Predictions of a model fitted to DFT for materials that may not exist.

1. Er2PtAu in Pca21, No. 29: ML-r2SCAN meta-GGA bare plasma frequency ω_pl 3.38 eV
2. Mg4Zn3O7 in Cmmm, No. 65: ML-r2SCAN meta-GGA effective mass of electrons 0.31 m_0
3. Na2ZnSiTe4 in I-42m, (110) surface: ML-r²SCAN+rVV10 ionisation energy 3.92 eV
4. Cs(PH3)OH in R3, No. 146: ML-r²SCAN+rVV10 estimated band gap 4.73 eV
5. Ra6Mn2MoF24 in C2/m, No. 12: ML-r²SCAN+U effective mass of electrons 24.3 m_0
6. a-Si–Al–O–N (24.3 at.% Si, 18.4 at.% Al, 19.5 at.% O and 37.8 at.% N): ML-r²SCAN+rVV10 (remark: a learned potential made the glass) mass density 3.01 g/cm³
7. film of orthorhombic HfSi(001) on hexagonal Os(0001), coincidence cell 4: ML-r²SCAN+rVV10 (remark: this method failed a lab check) W_sep 4.30 J m⁻²
8. a-Si–Sr–O–N (26.5 at.% Si, 14.3 at.% Sr, 43.2 at.% O and 16 at.% N): ML-r2SCAN meta-GGA (remark: a learned potential made the glass) formation energy -2.54 eV per atom
9. Ba4Sr6Ge5Sb10 in P21/c: ML-r²SCAN+rVV10 effective mass of electrons 0.67 m_0
10. film of cubic Al(110) on hexagonal LiO(10-10): ML-r²SCAN+rVV10 (remark: this method failed a lab check) W_sep 4.76 J m⁻²
11. amorphous Hf85Si15 oxynitride with 65% N: ML-r²SCAN with HSE06's shift (remark: a learned potential made the glass; this method failed a lab check) estimated Tauc bandgap E_g 3.17 eV
12. Y4Sc7BiSb4As6 in P-6, No. 174: ML-r²SCAN+rVV10 heat of formation -1.38 eV per atom
13. RbFeH3 in Pm-3m: ML-r2SCAN meta-GGA estimated band gap 0.71 eV
14. Y2Fe2O5F2 in I41/amd, No. 141: ML-r2SCAN meta-GGA heat of formation -3.01 eV per atom
15. a-Si–B–Mg–Ge–O (17.6 at.% Si, 11.7 at.% B, 4 at.% Mg, 3.3 at.% Ge and 63.4 at.% O): ML-r²SCAN+rVV10 (remark: a learned potential made the glass) formation energy -2.70 eV per atom
16. Sr3Nb2Zn3Mo(001) surface in I4/mmm, No. 139: ML-RPBE OH adsorption energy (RPBE) -1.65 eV